Approximate values: calculated results with some random noise added.

Here the E_seg (bulk → site) for Sb for Si in plane 1 (site 1, with 2 Ge and 2 Si as neighbours) at a contact of amorphous Ti0.33(Si,Ge)0.67 on Si0.5Ge0.5, sample 2 is given by approximate HSE06 + spin-orbit coupling as -1.01 eV.
Using approximate HSE06 + spin-orbit coupling, we find that the E_seg (bulk → site) for the tin interstitial at site 2 (2 Ti and 6 Si neighbours) in an amorphous Ti0.33Si0.67 contact layer on silicon (sample 3) is about 0.68 eV.
System: silicon contacted by amorphous Ti0.50Si0.50 (sample 26) with As in place of Si at site 4 of plane 3 (4 neighboring Si atoms); functional: approximate HSE06 + spin-orbit coupling; E_seg (bulk → site): about -0.6 eV.
Approximate HSE06 (Ansatz, unrelaxed, k points: 2, spin orbit: False) E_seg (bulk → site) for silicon contacted by amorphous Mo0.33Si0.67 (sample 2) with Sn in place of Si at site 1 of plane 2 (4 neighboring Si atoms): about -0.3 eV.
The approximate HSE06 + spin-orbit coupling prediction for the E_seg (bulk → site) of the Sb-doped a-Ti0.50Si0.50/Si contact (wide sample 4, dopant on Si site 22 in the film, next to 8 Ti + 2 Si) is 0.0 eV.
Density functional theory with approximate r2SCAN (VASP, unrelaxed, k points: 2) puts the E_seg (bulk → site) for silicon contacted by amorphous Ti0.50Si0.50 (sample 14) with B in place of Si at site 1 of plane 2 (4 neighboring Si atoms) at -0.77 eV.
If approximate r2SCAN (VASP, unrelaxed, k points: 4, spin orbit: False) is used for silicon contacted by amorphous Mo0.33Si0.67 (sample 2) with Sn in place of Si at site 3 of plane 3 (4 neighboring Si atoms), the resulting E_seg (bulk → site) is about -0.14 eV.
For In for Ge in the film (site 15, with 5 Ti, 2 Ge and 2 Si as neighbours) at a contact of amorphous Ti0.50(Si,Ge)0.50 on Si0.5Ge0.5, wide sample 4, we find the approximate r2SCAN (Ansatz, on VASP's structure) E_seg (bulk → site) to be about -0.51 eV.
For substitutional Ga on Si site 1 (2 Ti and 4 Si neighbors) in the film of the amorphous Ti0.50Si0.50/Si contact (sample 6), we find the approximate r2SCAN (Ansatz, on VASP's structure) E_seg (bulk → site) to be about -0.55 eV.
